Estimated by a model fitted to DFT

Compound & Method & Remark & Ideal work of separation [J/m²] \\
\hline
cubic ErMg(110)/monoclinic Lu2WO6(100) interface & ML-estimated r2SCAN+rVV10 & this method failed a lab check: work of separation & 2.49 \\
P63/mmc MnSb(10-10) on R-3c Al2O3(0001) & ML-estimated r2SCAN+rVV10 & this method failed a lab check: work of separation & 0.51 \\
hexagonal PdTe(10-10)/tetragonal Pt2Si(100) interface & ML-estimated r2SCAN+rVV10 & - & 1.49 \\
orthorhombic PdGe(011)/tetragonal Hf3Te2(001) interface & ML-estimated r2SCAN+rVV10 & - & 0.6 \\
Fd-3m NdMg2(111) on Fd-3m Fe3O4(111) & ML-estimated r2SCAN+rVV10 & - & 3.4 \\
cubic PtSn2(111)/orthorhombic ScAlN2(010) [wurtzite (10-10)] interface & ML-estimated r2SCAN+rVV10 & this method failed a lab check: work of separation & 1.31 \\
R-3m Y2C(10-14) on C2/c CaAl4O7(110) & ML-estimated r2SCAN+rVV10 & this method failed a lab check: work of separation & 2.26 \\
cubic Cr(100)/cubic LaMg3(110) interface & ML-estimated r2SCAN+rVV10 & - & 2.24 \\
R-3m Sb(0001) on P-3m1 Tm2O2S(0001) & ML-estimated r2SCAN+rVV10 & this method failed a lab check: work of separation & 0.38 \\
hexagonal MoSe2(0001)/cubic CdS(110) interface & ML-estimated r2SCAN+rVV10 & - & 0.28 \\
hexagonal Nb2GaC(0001)/orthorhombic Ga(111) interface & ML-estimated r2SCAN+rVV10 & - & 3.69 \\
rhombohedral Bi4Se3(0001)/hexagonal Tc(0001) interface & ML-estimated r2SCAN+rVV10 & - & 2.09 \\
Cmcm VB(010) on P42/mnm FeGa3(001) & ML-estimated r2SCAN+rVV10 & this method failed a lab check: work of separation & 4.03 \\
monoclinic Gd3BiO3(001)/rhombohedral CdCl2(0001) interface & ML-estimated r2SCAN+rVV10 & - & 0.48 \\
tetragonal InPS4(100)/rhombohedral RbNdS2(10-14) interface & ML-estimated r2SCAN+rVV10 & - & 0.32 \\
Immm Sr2PdO3(001) on Cmc21 Gd3GaO6(110) & ML-estimated r2SCAN+rVV10 & - & 1.14 \\
Pm-3m CsHgF3(110) on Pnma Sb2Se3(100) & ML-estimated r2SCAN+rVV10 & - & 0.42 \\
rhombohedral CuAlO2(01-12)/cubic CaF2(110) interface & ML-estimated r2SCAN+rVV10 & - & 0.77 \\
Cmcm Hf3AlN(010) on Fm-3m DyH2(111) & ML-estimated r2SCAN+rVV10 & - & 2.15 \\
cubic V3Sb(110)/cubic Pt(100) interface & ML-estimated r2SCAN+rVV10 & - & 6.65 \\
hexagonal NbSe2(0001)/hexagonal Ti2InN(0001) interface & ML-estimated r2SCAN+rVV10 & - & 2.91 \\
orthorhombic PtSi(011)/orthorhombic Ca3SiO(110) interface & ML-estimated r2SCAN+rVV10 & this method failed a lab check: work of separation & 2.07 \\
hexagonal NbSi2(10-10)/orthorhombic Sc2Se3(001) interface & ML-estimated r2SCAN+rVV10 & this method failed a lab check: work of separation & 1.47 \\
hexagonal YGa2(10-11)/cubic RuAl(100) interface & ML-estimated r2SCAN+rVV10 & - & 4.56 \\